Estimated by a model fitted to DFT

ML-predicted HSE06 run on β-Ga2O3 (C2/m), Ca at a site normally held by Ga and W substituting for Ga on neighbouring sites finished: binding energy for Ca_Ga(-1) + W_Ga(+2) → Ca_Ga–W_Ga(+1) = 0.91 eV
ML-predicted HSE06 run on diamond cubic Si (Fd-3m), Bi_Si-O_Si complex finished: binding energy (positive if they attract) (Bi_Si(+1) + O_Si(-1) → Bi_Si–O_Si(0)) = 1.81 eV
ML-estimated HSE06 run on zinc-blende SiGe (F-43m), Nb-on-Ge substitution with one H atom in an interstitial position as its nearest neighbour, an ordered alloy finished: binding energy in the neutral charge state = 1.62 eV
surrogate HSE06 run on rutile GeO2 (P42/mnm), Ga on Ge's site next to P on Ge's site finished: stabilization energy of the pair in Ga_Ge(0) + P_Ge(+1) → Ga_Ge–P_Ge(+1) = 0.36 eV
ML-predicted HSE06 run on zinc-blende CdTe, V_Cd defect as a nearest neighbour of substitutional C on the Te site (remark: shallow levels aren't counted) finished: transition level above valence band (0/-2) = 0.83 eV
ML-estimated HSE06 run on zinc-blende ZnS (F-43m), Na_Zn-Na_Zn complex finished: binding energy (Fermi level at the conduction band's bottom) = -0.48 eV
surrogate HSE06 run on SiC (F-43m), F_C-V_C pair in the -1 charge state, 3C finished: migration energy = 4.07 eV
ML-predicted HSE06 run on zinc-blende ZnTe, Ga replacing a Zn atom paired with La in place of one Zn atom finished: binding energy associated with Ga_Zn(-1) + La_Zn(+1) → Ga_Zn–La_Zn(0) = 0.48 eV